Estimates for ideal, clean interfaces

Fm-3m DyH2(110) covered by P213 CoSi(100) | ML-predicted r2SCAN+rVV10 | work of separation W_sep 2.06 J m⁻²
Pna21 CdP2(100) covered by Pnnm NiSb2(010) | ML-predicted r2SCAN+rVV10 (remark: this method failed a lab check: work of separation) | work of separation W_sep 0.89 J m⁻²
film of Ba(110) on rutile-structured SiO2(110) | ML-predicted r2SCAN+rVV10 (remark: this method failed a lab check: a work of adhesion's change between two substrates) | work of separation W_sep 1.19 J m⁻²
P63/mmc C(0001) covered by Fm-3m Ag(110) | ML-predicted r2SCAN+rVV10 | work of separation W_sep 0.47 J m⁻²
R-3m Ge4As2Te7(0001) covered by R-3m Bi4Se3(0001) | ML-predicted r2SCAN+rVV10 (remark: this method failed a lab check: work of separation) | work of separation W_sep 0.37 J m⁻²
Pbcn Mo2C(010) on Fm-3m Rb2PbCl6(110) | ML-predicted r2SCAN+rVV10 (remark: this method failed a lab check: work of separation) | work of separation W_sep 1.96 J m⁻²
P-3m1 Sb2Te(0001) covered by Cmcm BaPd(111) | ML-predicted r2SCAN+rVV10 | work of separation W_sep 1.06 J m⁻²
P4/mbm V3B2(201) covered by I-43d Y2C3(110) | ML-predicted r2SCAN+rVV10 | work of separation W_sep 3.02 J m⁻²
Ia-3 Pr2O3(100) covered by Im-3m Mo(110) | ML-predicted r2SCAN+rVV10 (remark: this method failed a lab check: work of separation) | work of separation W_sep 1.63 J m⁻²
P4/mmm TiAl(001) on Cmcm TiSi2(001) | ML-predicted r2SCAN+rVV10 | work of separation W_sep 4.54 J m⁻²
P6/mmm MgB2(10-11) on C2/c Lu2SiO5(10-1) | ML-predicted r2SCAN+rVV10 (remark: this method failed a lab check: work of separation) | work of separation W_sep 1.19 J m⁻²
Fm-3m PtSn2(110) on P42/m PdS(110) | ML-predicted r2SCAN+rVV10 (remark: this method failed a lab check: work of separation) | work of separation W_sep 1.37 J m⁻²
Cmcm CaTi2O4(010) on I4/mmm In(001) | ML-predicted r2SCAN+rVV10 | work of separation W_sep 1.31 J m⁻²
P63/mmc Mg(0001) on P63/mmc Dy(0001) | ML-predicted r2SCAN+rVV10 | work of separation W_sep 1.76 J m⁻²
Fm-3m SnF3(100) covered by Pm-3m Mg3NF3(100) | ML-predicted r2SCAN+rVV10 | work of separation W_sep 0.77 J m⁻²
Pnma Cd2GeAs4(001) covered by Pnma Ba3GeO(010) | ML-predicted r2SCAN+rVV10 | work of separation W_sep 1.03 J m⁻²
C2/m NbSb2(001) on Pm-3m Cu3Au(100) | ML-predicted r2SCAN+rVV10 | work of separation W_sep 3.04 J m⁻²
Pm-3m LaPb3(100) covered by Imm2 Cu2GeTe3(010) | ML-predicted r2SCAN+rVV10 | work of separation W_sep 1.15 J m⁻²
P-31m BaSb2O6(11-20) covered by P-3m1 Ti2O(10-10) | ML-predicted r2SCAN+rVV10 (remark: this method failed a lab check: work of separation) | work of separation W_sep 4.72 J m⁻²
Pm-3m Ti3AlN(100) covered by Fm-3m Al(111) | ML-predicted r2SCAN+rVV10 | work of separation W_sep 2.5 J m⁻²
I4/m Ti5Te4(100) on F-43m CdTe(110) | ML-predicted r2SCAN+rVV10 (remark: this method failed a lab check: work of separation) | work of separation W_sep 0.22 J m⁻²
Pm-3m Cu3Au(111) on Fm-3m Ca(111) | ML-predicted r2SCAN+rVV10 | work of separation W_sep 2.34 J m⁻²
I41/a BaMoO4(101) covered by Fm-3m Al(111) | ML-predicted r2SCAN+rVV10 (remark: this method failed a lab check: work of separation) | work of separation W_sep 0.62 J m⁻²
Pnma SrZnO2(001) covered by Fm-3m Pd(111) | ML-predicted r2SCAN+rVV10 (remark: this method failed a lab check: work of separation) | work of separation W_sep 1.64 J m⁻²
I4/mcm CuAl2(211) covered by P4/mbm Hf3Si2(110) | ML-predicted r2SCAN+rVV10 | work of separation W_sep 3.69 J m⁻²
P63/mmc Zr2InN(10-10) covered by Cmc21 WP2(010) | ML-predicted r2SCAN+rVV10 | work of separation W_sep 2.44 J m⁻²
I4/mmm TiH2(112) on C2/m As2Te3(100) | ML-predicted r2SCAN+rVV10 (remark: this method failed a lab check: work of separation) | work of separation W_sep 0.7 J m⁻²
P63/mmc LiNbO2(0001) covered by Pmn21 Cu2MgSiSe4(010) | ML-predicted r2SCAN+rVV10 | work of separation W_sep 0.52 J m⁻²
R-3m Pt2Te3(0001) covered by I41md NbAs(103) | ML-predicted r2SCAN+rVV10 | work of separation W_sep 0.69 J m⁻²
P-62m CaAgP(0001) covered by R-3m BaNiF6(11-20) | ML-predicted r2SCAN+rVV10 | work of separation W_sep 2.14 J m⁻²
P42/mnm SnO2(100) covered by P6/mmm La10Si8O3(10-10) | ML-predicted r2SCAN+rVV10 (remark: this method failed a lab check: work of separation) | work of separation W_sep 2.29 J m⁻²
I4/mmm TiAl3(112) covered by I4/mcm Zr2Si(101) | ML-predicted r2SCAN+rVV10 | work of separation W_sep 2.94 J m⁻²